ML estimates for possibly hypothetical materials (not simulated directly)

AlCo₄Sc [F-43m] was studied in ML-r2SCAN, where its estimated bandgap equals 0.00 eV.

Rb₂Ti₆O₁₃ (rubidium hexatitanate) [P-6] was studied in ML-r²SCAN+U, where its estimated bandgap equals 3.25 eV.

Within ML-r²SCAN+rVV10, C₁₀H₈ClO [Pca2₁] is found to have an estimated bandgap of 2.79 eV.

NbPt₅ [Cmmm] was studied in ML-r2SCAN, where its estimated bandgap equals 0.00 eV.

Pd₂Ge [P3m1] was studied in ML-OFR2, where its estimated bandgap equals 0.00 eV.

Ge₃Zr₂Ag₂N₈ [C2/m] was studied in ML-r2SCAN, where its estimated bandgap equals 0.37 eV.

Ca2V2Cr12S17 [P2/m] was studied in ML-r2SCAN, where its estimated bandgap equals 0.03 eV.

Pb(IO3)2 [Amm2] was studied in ML-r²SCAN+rVV10, where its estimated bandgap equals 3.06 eV.

Within ML-r2SCAN, Nb₄Ge [Pmmn] is found to have an estimated bandgap of 0.00 eV.

In3ClF2 [P4/nmm] was studied in ML-r²SCAN+rVV10, where its estimated bandgap equals 0.64 eV.

Within ML-r²SCAN+rVV10, Sr3InY3S8 [R-3m] is found to have an estimated bandgap of 0.50 eV.

SrCuO₄ [P2/c] was studied in ML-r2SCAN, where its estimated bandgap equals 0.54 eV.